ML-r2SCAN + spin-orbit coupling gives Na6CaBr8 (sodium calcium bromide) (space group P21) a conduction spin splitting coefficient α of 0.063 eV Å.

ML-r2SCAN + spin-orbit coupling predicts that Al2CaSe4 (aluminum calcium selenide) (space group I4/m) has a conduction spin splitting coefficient α of 0.000 eV Å.

ML-r2SCAN + spin-orbit coupling predicts that KCuI6 (space group P-1) has a conduction spin splitting coefficient α of 0.000 eV Å.

ML-r2SCAN + spin-orbit coupling gives Ra2Er2O5 (radium erbium oxide) (space group P4/mmm) a conduction spin splitting coefficient α of 0.000 eV Å.

ML-r2SCAN + spin-orbit coupling gives InSbTe3 (space group R3m) a conduction spin splitting coefficient α of 0.986 eV Å.

ML-r2SCAN + spin-orbit coupling predicts that KAu(SO4)2 (space group C2/m) has a conduction spin splitting coefficient α of 0.000 eV Å.

ML-r2SCAN + spin-orbit coupling predicts that C10H18MgO9 (space group C2/c) has a conduction spin splitting coefficient α of 0.000 eV Å.

ML-r2SCAN + spin-orbit coupling gives AlGa3Sn2S8 (space group Pm) a conduction spin splitting coefficient α of 0.176 eV Å.